* amorphous Al2O3 covered by HfIn: ML-r²SCAN (remark: a learned potential made the glass) work of separation W_sep without relaxation 1.06 J/m^2
* a-Zr0.72La0.28O1.86: ML-r2SCAN+rVV10 (remark: a learned potential made the glass) ΔE_form -3.71 eV atom⁻¹